Surrogate-model predictions

According to ML-estimated HSE06, vanadium hopping between interstitial positions in 4H-SiC (q=0) has a migration barrier of 2.72 eV.